Estimates for ideal, clean interfaces

Q: What does ML-estimated r2SCAN+rVV10 give for a film of Pnma BaCeO3(010) on P4_2/mnm MgF2(110)?
A: The W_sep is 1.06 J/m^2.

Q: What does ML-estimated r2SCAN+rVV10 give for a film of I4/mmm BaO2(001) on P4_2/ncm AuI(001)?
A: The W_sep is 0.28 J/m^2.

Task: estimate the ML-estimated r2SCAN+rVV10 result for Cmcm YSi(010) on P-31m Ta2N(10-10).
Answer: W_sep 2.47 J/m^2

Q: What does ML-estimated r2SCAN+rVV10 give for a film of P6/mmm LaCu2(10-11) on P6_3/mmc AuSn(10-11)?
A: The W_sep is 2.2 J/m^2.

Q: What does ML-estimated r2SCAN+rVV10 give for a film of Pm-3m MgAu(110) on P6_3/mmc GaS(0001) (remark: this method failed a lab check: work of separation)?
A: The W_sep is 0.42 J/m^2.

Task: estimate the ML-estimated r2SCAN+rVV10 result for Cd(0001)/TiAl-ended Ti3AlN(111) (antiperovskite structure) (remark: this method has passed no lab check, and failed one on pairs that react).
Answer: W_sep 2.18 J/m^2

Task: estimate the ML-estimated r2SCAN+rVV10 result for Fm-3m Pd(111) on Cmcm YGe(001).
Answer: W_sep 3.48 J/m^2

Task: estimate the ML-estimated r2SCAN+rVV10 result for a film of R3m NiS(02-21) on Pm-3m CoAl(110).
Answer: W_sep 2.48 J/m^2

Q: What does ML-estimated r2SCAN+rVV10 give for I4/mmm SrGa4(112) on I-4 ZnIn2Te4(100) (remark: this method failed a lab check: work of separation)?
A: The W_sep is 0.76 J/m^2.

Q: What does ML-estimated r2SCAN+rVV10 give for Pm-3m TbMg(100) on I41/a SrWO4(001) (remark: this method failed a lab check: work of separation)?
A: The W_sep is 2.49 J/m^2.

Q: What does ML-estimated r2SCAN+rVV10 give for a film of Cmcm Pd3Te2(010) on F-43m GaAs(110) (remark: this method failed a lab check: work of separation)?
A: The W_sep is 1.16 J/m^2.

Task: estimate the ML-estimated r2SCAN+rVV10 result for a film of Fm-3m Rh(100) on I4/mcm CsN3(100) (remark: this method failed a lab check: work of separation).
Answer: W_sep 0.95 J/m^2

Q: What does ML-estimated r2SCAN+rVV10 give for AgMg(110) on TiC(110) (rock salt structure) (remark: this method has passed no lab check, and failed one on pairs that react)?
A: The W_sep is 2.69 J/m^2.

Q: What does ML-estimated r2SCAN+rVV10 give for a film of Fm-3m Al(110) on P-3m1 Ta2C(01-11)?
A: The W_sep is 3.14 J/m^2.

Q: What does ML-estimated r2SCAN+rVV10 give for Fm-3m CoSi2(110) on Pm-3n Nb3Sn(110)?
A: The W_sep is 4.34 J/m^2.

Task: estimate the ML-estimated r2SCAN+rVV10 result for P6/mmm MgB2(10-10) on R-3m KNdTe2(0001) (remark: this method failed a lab check: work of separation).
Answer: W_sep 0.41 J/m^2

Q: What does ML-estimated r2SCAN+rVV10 give for Pb(111) on MgTiO3(0001) (ilmenite structure) (remark: this method failed a lab check: a work of adhesion's change between two substrates)?
A: The W_sep is 0.54 J/m^2.

Task: estimate the ML-estimated r2SCAN+rVV10 result for I4/mmm RbAgO(110) on Pna21 BeSiN2(100).
Answer: W_sep 1.37 J/m^2

Q: What does ML-estimated r2SCAN+rVV10 give for a film of R-3m PtCoO2(0001) on Pnma NiSi(001)?
A: The W_sep is 5.27 J/m^2.

Q: What does ML-estimated r2SCAN+rVV10 give for Pnnm CaCl2(010) on P21/c As2Se3(010)?
A: The W_sep is 0.27 J/m^2.

Q: What does ML-estimated r2SCAN+rVV10 give for Pnma GeSe(100) on R-3m MgCN2(11-20)?
A: The W_sep is 0.38 J/m^2.

Q: What does ML-estimated r2SCAN+rVV10 give for a film of Pm-3m YbIn(111) on Fm-3m Li3Sb(111) (remark: this method failed a lab check: work of separation)?
A: The W_sep is 1.09 J/m^2.

Q: What does ML-estimated r2SCAN+rVV10 give for a film of P2_13 CoSi(110) on P4_2/nmc ZrO2(100) (remark: this method failed a lab check: work of separation)?
A: The W_sep is 1.36 J/m^2.

Q: What does ML-estimated r2SCAN+rVV10 give for a film of Ama2 Sr2SnS4(100) on Fm-3m GeTe(110)?
A: The W_sep is 0.45 J/m^2.

Q: What does ML-estimated r2SCAN+rVV10 give for a film of P4_2/mnm GeO2(101) on I-42d AgGaSe2(110)?
A: The W_sep is 0.78 J/m^2.

Q: What does ML-estimated r2SCAN+rVV10 give for a film of Pm-3m Ba3SnO(100) on P4/mmm FePt(100)?
A: The W_sep is 2.25 J/m^2.

Q: What does ML-estimated r2SCAN+rVV10 give for a film of Pm-3m Ni3Si(100) on P4/nmm BiOCl(001) (remark: this method failed a lab check: work of separation)?
A: The W_sep is 0.94 J/m^2.

Q: What does ML-estimated r2SCAN+rVV10 give for a film of P4/mbm Ta3B2(111) on P4_2/mnm CrO2(101)?
A: The W_sep is 4.36 J/m^2.

Task: estimate the ML-estimated r2SCAN+rVV10 result for P63/mmc Mg(10-11) on Fm-3m Au(110).
Answer: W_sep 2.79 J/m^2

Q: What does ML-estimated r2SCAN+rVV10 give for Fm-3m InTe(110) on R-3m SrCeN2(10-14) (remark: this method failed a lab check: work of separation)?
A: The W_sep is 0.88 J/m^2.

Q: What does ML-estimated r2SCAN+rVV10 give for a film of I4/mmm Pa(110) on P6/mmm YGa2(0001)?
A: The W_sep is 2.9 J/m^2.

Q: What does ML-estimated r2SCAN+rVV10 give for Pm-3m CoAl(110) on Pm-3m TlCl(110) (remark: this method failed a lab check: work of separation)?
A: The W_sep is 0.66 J/m^2.